Approximate values from a learned model for materials that may not exist

Q: What does ML-r²SCAN give for Nb28V2Cu3SiAs2 (P4/mmm) (remark: probably metallic, and in good metals electrons carry most of the heat)?
A: The minimum lattice thermal conductivity κ_min is 0.9 W/(m·K).

Q: What does ML-r²SCAN give for C12H28O4Zr2Se4 (P-1)?
A: The band gap Eg neglecting spin-orbit coupling (r2SCAN) is 2.9 eV.

Task: estimate the ML-r2SCAN+rVV10 result for V(Na)⁰ in Na16As8PdAu7 (Cmcm).
Answer: net moment change per monovacancy (ΔM_vac) 0.00 Bohr magnetons

Task: estimate the ML-r²SCAN result for VZn3 intermetallic (Pm-3m).
Answer: absorptive part ε2 of the complex permittivity for 633 nm light 16

Task: estimate the ML-r²SCAN result for KRb2AsO4 (P1).
Answer: Fröhlich α (holes) 17

Task: estimate the ML-r2SCAN shifted to the HSE06 gap result for Y4PuSi6C3N9 (P-1).
Answer: absorption threshold for vertical transitions at α = 1 μm⁻¹ 2.2 eV

Task: estimate the ML-r²SCAN result for CaAuAl4Ge2 (calcium gold aluminum germanide) (R-3m).
Answer: C44 44 GPa

Q: What does ML-r²SCAN give for yttrium phosphate (I4_1/amd)?
A: The Eb (hole polaron) is 396 meV.